formula & functional & remark & result \\
\hline
β-Ga0.75Al1.25O3/β-Ga2O3 heterostructure on β-Ga2O3(001) & an ML model of a dielectric-dependent hybrid + spin-orbit coupling & this method failed a lab check & conduction band offset ΔE_c (positive if lower in β-Al1.25Ga0.75O3) -1.10 eV \\
SrSn0.75Ti0.25O3/PbTiO3 on SrTiO3(001) & an ML model of a dielectric-dependent hybrid + spin-orbit coupling & this method failed a lab check & conduction band offset ΔE_c (positive if lower in SrSn0.75Ti0.25O3) -1.45 eV \\
PbGeO3/Ba0.5Sr0.5Sn0.5Ti0.5O3 on Sr0.5Pb0.5TiO3(001) & an ML model of a dielectric-dependent hybrid + spin-orbit coupling & this method failed a lab check & conduction band offset ΔE_c (positive if lower in PbGeO3) 3.26 eV \\
SrZr0.75Sn0.25O3/NaSbO3 on LaAl0.75Y0.25O3(001) & an ML model of a dielectric-dependent hybrid + spin-orbit coupling & this method failed a lab check & conduction band offset ΔE_c (positive if lower in SrZr0.75Sn0.25O3) -3.21 eV \\
KNbO3/SrZr0.5Hf0.5O3 on BiSc0.75Lu0.25O3(001) & an ML model of a dielectric-dependent hybrid + spin-orbit coupling & this method failed a lab check & conduction band offset ΔE_c (positive if lower in KNbO3) 2.76 eV \\
LaYO3/SrZrO3 heterostructure on La0.5Y0.5LuO3(001) & an ML model of a dielectric-dependent hybrid + spin-orbit coupling & this method failed a lab check & conduction band offset ΔE_c (positive if lower in LaYO3) -1.52 eV \\
Ba0.5Sr0.5Zr0.25Hf0.75O3/PbSnO3 heterostructure on K0.5Ag0.5TaO3(001) & an ML model of a dielectric-dependent hybrid + spin-orbit coupling & this method failed a lab check & conduction band offset ΔE_c (positive if lower in Ba0.5Sr0.5Zr0.25Hf0.75O3) -1.80 eV \\
β-Al0.25In0.25Ga1.5O3/β-Ga1.75In0.25O3 heterostructure on β-Al0.75In0.5Ga0.75O3(−201) & an ML model of a dielectric-dependent hybrid + spin-orbit coupling & this method failed a lab check & conduction band offset ΔE_c (positive if lower in β-Al0.25In0.25Ga1.5O3) -0.14 eV \\
BaSnO3/CaZrO3 heterostructure on SrZrO3(001) & an ML model of a dielectric-dependent hybrid + spin-orbit coupling & this method failed a lab check & conduction band offset ΔE_c (positive if lower in BaSnO3) 3.01 eV \\
CaZrO3/BaTiO3 heterostructure on PbTiO3(001) & an ML model of a dielectric-dependent hybrid + spin-orbit coupling & this method failed a lab check & conduction band offset ΔE_c (positive if lower in CaZrO3) -2.26 eV \\
YScO3/LaAl0.25Sc0.75O3 on SrTiO3(001) & an ML model of a dielectric-dependent hybrid + spin-orbit coupling & this method failed a lab check & conduction band offset ΔE_c (positive if lower in YScO3) -0.48 eV \\
BaTi0.75Hf0.25O3/Pb0.5Sr0.5TiO3 heterostructure on BaTiO3(001) & an ML model of a dielectric-dependent hybrid + spin-orbit coupling & this method failed a lab check & conduction band offset ΔE_c (positive if lower in BaHf0.25Ti0.75O3) 0.15 eV \\
SrZr0.25Sn0.75O3/LaGa0.25Sc0.75O3 on LSAT(001) & an ML model of a dielectric-dependent hybrid + spin-orbit coupling & this method failed a lab check & conduction band offset ΔE_c (positive if lower in SrZr0.25Sn0.75O3) 1.30 eV \\
LaInO3/Pb0.5Ba0.5ZrO3 heterostructure on AgNbO3(001) & an ML model of a dielectric-dependent hybrid + spin-orbit coupling & this method failed a lab check & conduction band offset ΔE_c (positive if lower in LaInO3) -0.59 eV \\
KNbO3/BiScO3 heterostructure on NaTa0.25Sb0.75O3(001) & an ML model of a dielectric-dependent hybrid + spin-orbit coupling & this method failed a lab check & conduction band offset ΔE_c (positive if lower in KNbO3) 1.54 eV \\
β-Al1.5In0.5O3/β-Al1.25Ga0.75O3 on β-In0.5Ga1.5O3(010) & an ML model of a dielectric-dependent hybrid + spin-orbit coupling & this method failed a lab check & conduction band offset ΔE_c (positive if lower in β-Al1.5In0.5O3) 0.29 eV \\
LaScO3/PbGe0.5Hf0.5O3 heterostructure on YInO3(001) & an ML model of a dielectric-dependent hybrid + spin-orbit coupling & this method failed a lab check & conduction band offset ΔE_c (positive if lower in LaScO3) -2.20 eV \\
β-Al0.25In0.25Ga1.5O3/β-In0.5Al1.5O3 heterostructure on β-Al0.75Ga1.25O3(001) & an ML model of a dielectric-dependent hybrid + spin-orbit coupling & this method failed a lab check & conduction band offset ΔE_c (positive if lower in β-Al0.25In0.25Ga1.5O3) 0.78 eV \\
PbTiO3/LaScO3 heterostructure on GdScO3(001) & an ML model of a dielectric-dependent hybrid + spin-orbit coupling & this method failed a lab check & conduction band offset ΔE_c (positive if lower in PbTiO3) 2.79 eV \\
LaGaO3/SrSnO3 on SrZrO3(001) & an ML model of a dielectric-dependent hybrid + spin-orbit coupling & this method failed a lab check & conduction band offset ΔE_c (positive if lower in LaGaO3) -1.76 eV \\
Ag0.5Na0.5NbO3/PbTiO3 heterostructure on KTa0.75Nb0.25O3(001) & an ML model of a dielectric-dependent hybrid + spin-orbit coupling & this method failed a lab check & conduction band offset ΔE_c (positive if lower in Na0.5Ag0.5NbO3) 0.33 eV \\
NaTaO3/CaTi0.75Hf0.25O3 heterostructure on BaSnO3(001) & an ML model of a dielectric-dependent hybrid + spin-orbit coupling & this method failed a lab check & conduction band offset ΔE_c (positive if lower in NaTaO3) -0.09 eV \\
Sr0.5Pb0.5Ti0.25Ge0.75O3/KNbO3 on SrHf0.25Ti0.75O3(001) & an ML model of a dielectric-dependent hybrid + spin-orbit coupling & this method failed a lab check & conduction band offset ΔE_c (positive if lower in Sr0.5Pb0.5Ti0.25Ge0.75O3) -0.88 eV \\
PbHfO3/SrSn0.75Hf0.25O3 heterostructure on SrTiO3(001) & an ML model of a dielectric-dependent hybrid + spin-orbit coupling & this method failed a lab check & conduction band offset ΔE_c (positive if lower in PbHfO3) 0.99 eV \\